Estimates, from a fitted model

Table. ML-estimated elastic constant C12 [GPa].
La5Pt3 is 46.5
Cu2XeF6 is 22.8
BaGeTeO6 is 103
CsNaMnAlF7 is 39.0
Ca4GeSnB2O7 is 57
As0.94Sn0.06 is 26.9
tetragonal NaInF4 (space group I41/a) is 40.7
cubic Fe0.16Ni0.84 (space group Fm-3m) is 153
ErFe3I3Cl6 is 13.8
Hf0.79Zr0.21Fe2 is 93
La0.9Sr0.1MnO3 is 105
NiPt4 is 207
Cs3TlCdBr6 is 8.9
Sr2ZnSn8 is 35.1
LuCo2B2C is 156
EuTe0.9O0.1 is 10.9
CuPd3 is 167
Pb3FeNb2O9 is 83